Surrogate-model predictions

{"compound": "Pm-3m HoHg(100) on Fm-3m SrF2(111)", "method": "ML-r2SCAN+rVV10", "remark": "this method failed a lab check: work of separation", "ideal work of separation (W_sep) [J/m²]": 0.8}
{"compound": "P63/mmc Nb2GaC(0001) on Pn-3m Cu2O(111)", "method": "ML-r2SCAN+rVV10", "remark": "this method failed a lab check: work of separation", "ideal work of separation (W_sep) [J/m²]": 4.1}
{"compound": "rhombohedral Sb2Te3 (0001)/high-temperature BaGeO3 (001) interface", "method": "ML-r2SCAN+rVV10", "ideal work of separation (W_sep) [J/m²]": 0.3}
{"compound": "CrSi2-type NbGe2 (10-11)/CsCl-type YbPd (110) interface", "method": "ML-r2SCAN+rVV10", "ideal work of separation (W_sep) [J/m²]": 2.6}
{"compound": "t-ZrO2 (100)/cubic In2O3 (110) interface", "method": "ML-r2SCAN+rVV10", "ideal work of separation (W_sep) [J/m²]": 2.9}
{"compound": "γ-Ni (110)/orthorhombic BiInO3 (010) interface", "method": "ML-r2SCAN+rVV10", "remark": "this method failed a lab check: work of separation", "ideal work of separation (W_sep) [J/m²]": 2.2}
{"compound": "tetragonal NbAs (001)/antifluorite Ir2P (110) interface", "method": "ML-r2SCAN+rVV10", "ideal work of separation (W_sep) [J/m²]": 4.6}
{"compound": "orthorhombic NiGe (011)/tetragonal FePt (001) interface", "method": "ML-r2SCAN+rVV10", "ideal work of separation (W_sep) [J/m²]": 3}
{"compound": "Bi (0001)–Li2CO3 (001) interface", "method": "ML-r2SCAN+rVV10", "remark": "this method failed a lab check: a work of adhesion's change between two substrates", "separation work [J/m²]": 0.3}
{"compound": "tetragonal VNi3 (001)/TiSi2 (001) [Cmcm] interface", "method": "ML-r2SCAN+rVV10", "ideal work of separation (W_sep) [J/m²]": 4.3}
{"compound": "P-Ti3AlC (100)/face-centered cubic Au (100) interface", "method": "ML-r2SCAN+rVV10", "ideal work of separation (W_sep) [J/m²]": 3.9}
{"compound": "CsCl-type TbMg (110)/hexagonal MoP (0001) interface", "method": "ML-r2SCAN+rVV10", "ideal work of separation (W_sep) [J/m²]": 3.5}
{"compound": "B2 SmRh (110)/β-Mn-type Mo3Al2C (110) interface", "method": "ML-r2SCAN+rVV10", "ideal work of separation (W_sep) [J/m²]": 3.3}
{"compound": "Cmcm HfSi2(021) on Ia-3 La2O3(110)", "method": "ML-r2SCAN+rVV10", "remark": "this method failed a lab check: work of separation", "ideal work of separation (W_sep) [J/m²]": 1.1}
{"compound": "face-centered cubic Pb (111)/cubic Li2Te (110) interface", "method": "ML-r2SCAN+rVV10", "remark": "this method failed a lab check: work of separation", "ideal work of separation (W_sep) [J/m²]": 0.4}
{"compound": "tetragonal CuAlS2 (110)/orthorhombic LiC (101) interface", "method": "ML-r2SCAN+rVV10", "ideal work of separation (W_sep) [J/m²]": 0.7}